These calculated values have been blurred a little, so none is exact.

Our approximate r2SCAN estimate of the lowest total energy found for defects 4.65 Å apart minus that of the nearest pair in the 0 charge state for a complex of a La-on-Hf substitution and a P-on-Si substitution in hafnon (HfSiO4) is about 0.40 eV.
The lowest total energy found for defects 4.54 Å apart minus that of the nearest pair in the +1 charge state that approximate r2SCAN assigns to a complex of a N-on-O substitution and the O vacancy in cubic In2O3 is 0.54 eV.
The table lists the approximate r2SCAN lowest total energy found for defects 3.64 Å apart minus that of the nearest pair in the -2 charge state for a complex of a N-on-O substitution and a N-on-O substitution in monoclinic HfO2 as -0.06 eV.
The approximate r2SCAN functional places the lowest total energy found for defects 3.73 Å apart minus that of the nearest pair in the -2 charge state for C on N's site next to Mg on Ga's site in wurtzite GaN (P63mc) at about -0.76 eV.
Going by approximate r2SCAN, the lowest total energy found for defects 4.91 Å apart minus that of the nearest pair in the -2 charge state for Te on As's site next to a vacancy of In in CuAu-I ordered InGaAs2 (P-4m2, an ordered alloy) should be 0.74 eV.
